Estimated by a model fitted to DFT

At the surrogate HSE06 level, interstitial Ge diffusion in zinc-blende ZnSe (q=+1) shows a migration barrier of 0.61 eV.
According to ML-predicted r2SCAN, interstitial C diffusion in zircon-type hafnium orthosilicate (q=+2) has a migration barrier of 1.76 eV.
According to ML-estimated HSE06, migration of the As_Sn–V_Sn pair in rutile stannic oxide (q=-3) has a migration barrier of 2.9 eV.
According to ML-r2SCAN, Ti migration by the vacancy mechanism in BeO (space group P63mc) (wurtzite, on Be's site, paired with a vacancy of Be, charge 0) has a migration barrier of 2.28 eV.
At the ML-HSE06 level, migration of the Ge_Zn–V_Zn pair in zinc-blende ZnTe (q=-2) shows a migration barrier of 1.66 eV.
According to ML-predicted HSE06, interstitial Fe diffusion in monoclinic zirconium dioxide (q=+1) has a migration barrier of 2.68 eV.
At the ML-r2SCAN level, Fe migration by the interstitial mechanism in HfZrO4 (space group Pc) (ordered ferroelectric, charge +1) shows a migration barrier of 1.97 eV.
At the ML-predicted r2SCAN level, migration of the Zn_Si–V_Si pair in diamond-cubic silicon (q=0) shows a migration barrier of 1.35 eV.
According to estimated r2SCAN, interstitial Ru diffusion in zinc-blende indium(III) phosphide (q=+1) has a migration barrier of 0.86 eV.
At the ML-r2SCAN level, vanadium migration by the interstitial mechanism in SiC (space group P63mc) (4H, charge -1) shows a migration barrier of 2.79 eV.
According to surrogate r2SCAN, interstitial Ge diffusion in anatase titania (q=+2) has a migration barrier of 1.06 eV.
At the ML-estimated r2SCAN level, I migration by the interstitial mechanism in YF3 (space group Pnma) (orthorhombic, charge +1) shows a migration barrier of 0.89 eV.
According to ML-estimated r2SCAN, interstitial Au diffusion in monoclinic hafnia (q=+1) has a migration barrier of 2.14 eV.
According to ML-r2SCAN, interstitial Bi diffusion in bixbyite indium(III) oxide (q=+5) has a migration barrier of 1.89 eV.
At the surrogate r2SCAN level, interstitial Pd diffusion in hexagonal lanthana (q=0) shows a migration barrier of 0.62 eV.
According to surrogate r2SCAN, interstitial Mn diffusion in α-quartz germania (q=+4) has a migration barrier of 0.82 eV.